Throughout this document, values are a machine-learned model's estimates of what the named functional would produce, not calculations or measurements. Some random noise has been added.

This section concerns a-Tb2O3 on silicon(001) with an interstitial vanadium atom at the interface (remark: an idealized interface; a learned potential made the glass), whose interface segregation energy (referenced to the dopant inside the semiconductor, negative if the best interface site attracts it) in ML-estimated DFT-r2SCAN is about -3.3 eV.
Within the ML-estimated r2SCAN+rVV10 approximation, the relaxed adhesion energy (work per area to split the interface, minimized over which surface keeps the impurity) for an interface holding 5.7 atoms/nm² of chromium between iridium(111) and molybdenum diboride (10-14) (remark: this method has passed no lab check, and failed one on pairs that react) takes the value about 4.7 J/m².
The association energy for neutral defects (energy cost of separating the pair) that ML-estimated DFT-HSE06 assigns to a defect pair of a Si vacancy defect and the Cr interstitial in zinc-blende Si₀.₅Ge₀.₅ (F4̄3m, #216, alloy with ordered site occupancy) is 2.6 eV.
The entry for the interface between niobium(110) and SrO-terminated strontium titanate (001) containing 1.3e15 manganese atoms per square centimetre (remark: not checked against measurements) records the ML-estimated DFT-r2SCAN relaxed work of separation (impurity left on the energetically preferred surface) as 1.5 J/m².
In this work, the interfacial work of separation for the aluminum(001)-on-vanadium nitride (001) interface carrying 8.0e14 atoms/cm² of aluminum (remark: this method has passed no lab check, and failed one on pairs that react) at the ML-estimated r2SCAN+rVV10 level is 1.5 J/m².
The value we adopt for the ML-estimated DFT-r2SCAN best-site segregation energy (interface minus semiconductor interior) of Mo3Ga on silicon(111) with one copper atom in an interstitial position at the interface (remark: an idealized interface) is -1.52 eV.
Turning to interstitial H next to interstitial Zn in 2H-MoS2 (P63/mmc), the ML-estimated DFT-HSE06 pairing energy (energy released on pairing) for neutral pair from neutral constituents amounts to about 1.2 eV.
